Machine-learning estimates, not calculations

wurtzite AlN, Sc_Al-O_i complex / ML-predicted HSE06 (remark: shallow levels aren't counted) / +1/0 thermodynamic level (from VBM): 0.39 eV